At the ML-r2SCAN+rVV10 with HSE06 band edges level, a H_i center in monoclinic Ba3Sn2P4 in P21/c, #14 (at the defect's most favorable μ limit) (remark: further charges may be stable) shows a formation energy at the VBM for charge state +1 of 0.21 eV.

According to ML-r2SCAN+rVV10 with HSE06 band edges, S on Bi's site in BiScS3 in P21/m (in the growth that favours it most) (remark: further charges may be stable) has a formation energy at the VBM for charge state +1 of 0.54 eV.

At the ML-r2SCAN with HSE06 band edges level, a F_Te center in monoclinic Cu2Al2TeS3 in C2, #5 (at the defect's most favorable μ limit) (remark: further charges may be stable) shows a formation energy at the VBM for charge state +1 of 0.62 eV.

According to ML-r2SCAN+rVV10 with HSE06 band edges, a Cl_S center in monoclinic PtBaS3 in C2/m, #12 (at the defect's most favorable μ limit) (remark: further charges may be stable) has a formation energy at the VBM for charge state +1 of 0.40 eV.

According to ML-r2SCAN+rVV10 with HSE06 band edges, a Pb_Sr center in triclinic Sr3Pb4Cu2S8 in P-1, #2 (at the defect's most favorable μ limit) (remark: further charges may be stable) has a formation energy at the VBM for charge state +1 of 0.16 eV.

According to ML-r2SCAN+rVV10 with HSE06 band edges, a V_Se center in cubic ZnCd3Se4 in P-43m, #215 (at the defect's most favorable μ limit) (remark: further charges may be stable) has a formation energy at the VBM for charge state +1 of 0.90 eV.

According to ML-r2SCAN+rVV10 with HSE06 band edges, Si on Ga's site in AgMg2GaTe4 in I-42m (in the growth that favours it most) (remark: further charges may be stable) has a formation energy at the VBM for charge state +1 of -0.41 eV.

According to ML-r2SCAN with HSE06 band edges, an Al_Ti center in rhombohedral MgTiO3 in R3c, #161 (at the defect's most favorable μ limit) (remark: further charges may be stable) has a formation energy at the VBM for charge state +1 of 1.18 eV.

According to ML-r2SCAN+rVV10 with HSE06 band edges, a Gd_Ca center in monoclinic BaCa5O6 in C2/m, #12 (at the defect's most favorable μ limit) (remark: further charges may be stable) has a formation energy at the VBM for charge state +1 of -4.11 eV.

At the ML-r2SCAN with HSE06 band edges level, a Tl_Cd center in wurtz-stannite AgCd2GaS4 (at the defect's most favorable μ limit) (remark: further charges may be stable) shows a formation energy at the VBM for charge state +1 of -0.84 eV.

At the ML-r2SCAN with HSE06 band edges level, a H_i center in tetragonal AgMg2GaS4 in I-42m, #121 (at the defect's most favorable μ limit) (remark: further charges may be stable) shows a formation energy at the VBM for charge state +1 of -0.11 eV.

At the ML-r2SCAN+rVV10 with HSE06 band edges level, a Cl_S center in monoclinic Zn4(P2S6)3 in C2/m, #12 (at the defect's most favorable μ limit) (remark: further charges may be stable) shows a formation energy at the VBM for charge state +1 of -0.12 eV.